Estimated by a model fitted to DFT

compound; method; remark; work of separation [J/m2]
cubic Ti3AlN(111) grown on trigonal AlAsO4(0001); ML-estimated r²SCAN+rVV10; this method failed a lab check: work of separation; 3.8
cubic CdS(100) grown on cubic Na2Se(111); ML-estimated r²SCAN+rVV10; -; 0.7
cubic Ni3Ge(111) grown on cubic BaNbO3(111); ML-estimated r²SCAN+rVV10; -; 3
tetragonal Pd4Se(110) grown on tetragonal TaO2(101); ML-estimated r²SCAN+rVV10; -; 2.5
orthorhombic Mo2C(111) grown on cubic Fe(110); ML-estimated r²SCAN+rVV10; -; 4
rhombohedral Al2O3(01-12) grown on orthorhombic CsCuO(100); ML-estimated r²SCAN+rVV10; -; 1
P6222 TaGe2(0001) on Cmcm TiSi2(010); ML-estimated r²SCAN+rVV10; -; 3.5
cubic Ge(111) grown on cubic HgF2(111); ML-estimated r²SCAN+rVV10; -; 1.7
Cu3Au(111)/matlockite-structured BiOCl(001) stack; ML-estimated r²SCAN+rVV10; this method failed a lab check: a work of adhesion's change between two substrates; 0.5
tetragonal TiAl(001) grown on tetragonal Pb2ZrTiO6(110) [perovskite (100)]; ML-estimated r²SCAN+rVV10; this method failed a lab check: work of separation; 3.4
Pca21 ZrO2(100) on Pnma BaBr2(100); ML-estimated r²SCAN+rVV10; -; 0.6
cubic NiMnSb(110) grown on cubic Cu(100); ML-estimated r²SCAN+rVV10; -; 2.5
P63/mmc VP(10-10) on I-4 Cu2ZnGeTe4(001); ML-estimated r²SCAN+rVV10; this method failed a lab check: work of separation; 1.1
orthorhombic BaCO3(100) grown on monoclinic La2Si2O7(001); ML-estimated r²SCAN+rVV10; -; 1.2
CuZn(110) on Si-ended RuSi(111) (caesium chloride structure); ML-estimated r²SCAN+rVV10; this method has passed no lab check, and failed one on pairs that react; 2.6
orthorhombic Nd2S3(101) grown on cubic PbF2(110); ML-estimated r²SCAN+rVV10; -; 0.8